Values estimated by a neural network for known or invented materials:

Compound, Symmetry, Theory, Result
orthorhombic In₃AsSe₃, Pmn2₁, ML-r2SCAN+rVV10, electron effective mass 0.11 m_e
monoclinic Ga₂RhSr₆, Cc, ML-r2SCAN, predicted energy band gap 0.0 eV
rhombohedral GaLaF₆, R3̄m, ML-HSE06, predicted energy band gap 8.8 eV
MnPt2O6, Pnnm, ML-r2SCAN+U, predicted energy band gap 0.3 eV